Estimates, from a fitted model

ML-estimated highest Γ-point phonon frequency [cm⁻¹]:
KZnAl3H12 (R3) = 2100
CsAlSe2O6 = 900
NaGaZrH2O5 = 2100
La2SiBe2O7 = 1000
KSSiN = 1100
TbAl3 (R-3m) = 320
TbOF = 490
Ba6Fe4O13Ta = 690
Bi3W(ClO2)3 = 780
CaPdS3 (R-3) = 410
BaV2Se5 = 340
WOCl2 = 800
ZrSiSe4 (I4_1/a) = 460
NaFePHO5 = 2200